A fitted model's guesses for real and hypothetical materials.

When Ti4Rh5Cu (P4/mmm) is calculated with ML-r2SCAN, the v_l is 5.6 km/s.
When CuCoSnSe4 (Imma) is calculated with ML-r2SCAN, the N(E_F) is 0.070 per eV per atom.
We ran ML-r2SCAN on Y6CO2N3 (C2/m) and found that its 700–1350 nm absorption cross section per volume of a sphere in water in the small-particle limit is 26 μm²/μm³.
When Li5BiO (P4/nmm) (evaluated at temperature T = 300 K) is calculated with ML-r2SCAN+U, the thermal diffusivity due to phonons is 1.3 mm²/s.